These calculated values have been blurred a little, so none is exact.

Our approximate r²SCAN with HSE06 band edges estimate of the hole injection barrier for the Si(001)–CaSi interface, with interfacial Te (remark: this method failed its lab check) is 1.13 eV.
Q: What is the approximate r²SCAN with HSE06 band edges hole injection barrier for the CdSe(10-10)–Pb interface (remark: this method failed a lab check: a barrier's change between two contacts on one III–V crystal; this method failed a lab check: a barrier's change between two nitrides or other such compounds on Si or Ge)? A: about 1.49 eV.
Within the approximate r²SCAN+rVV10 with HSE06 band edges approximation, the hole injection barrier for CuZn(110)/single-layer PdSe2 (remark: the sheet didn't stay whole; this method failed a lab check: a barrier's change between two contacts, against spectra) takes the value about 0.78 eV.
What does approximate r²SCAN+rVV10 with HSE06 band edges give for the hole injection barrier of ZrTe2/single-layer MoSe2 (remark: this method failed a lab check: a barrier's change between two contacts, against spectra)? 0.5 eV.
For a system consisting of Rh2Ge on InGaAs2(001) (remark: this method failed a lab check: a barrier's change between two contacts on one III–V crystal; this method failed a lab check: a barrier's change between two nitrides or other such compounds on Si or Ge), the approximate r²SCAN with HSE06 band edges hole injection barrier is about 0.5 eV.
The entry for the c-BN(110)–Ti5Si3 interface (remark: this method failed its lab check) records the approximate r²SCAN with HSE06 band edges hole injection barrier as 3.1 eV.
The approximate r²SCAN with HSE06 band edges value of the hole injection barrier for Ti2Ga on GaP(001) (remark: this method failed its lab check) is 1.52 eV.
Here the hole injection barrier for Ir(111)/single-layer phosphorene (remark: the sheet didn't stay whole; this method failed a lab check: a barrier's change between two contacts, against spectra) is given by approximate r²SCAN+rVV10 with HSE06 band edges as about 0.9 eV.
For Cu on ZnTe(001) (remark: this method failed a lab check: a barrier's change between two contacts on one III–V crystal; this method failed a lab check: a barrier's change between two nitrides or other such compounds on Si or Ge), the hole injection barrier expected from approximate r²SCAN with HSE06 band edges is 0.89 eV.
The approximate r²SCAN+rVV10 with HSE06 band edges prediction for the hole injection barrier of Cmcm TiSi2(021)/Ia-3 Gd2O3(110) (remark: this method failed a lab check: a barrier's change between two metals on one substrate; 4f levels left out) is 4.10 eV.
Method: approximate r²SCAN+rVV10 with HSE06 band edges; property: hole injection barrier; structure: P6_3/mmc CuS(0001)/P2_1/c BaO2H2(001) (remark: this method failed a lab check: a barrier's change between two metals on one substrate); value: 3.41 eV.
[approximate r²SCAN+rVV10 with HSE06 band edges] The hole injection barrier for Pt3Sn(111)/single-layer SnS (remark: the sheet didn't stay whole; this method failed a lab check: a barrier's change between two contacts, against spectra) is about 0.87 eV.
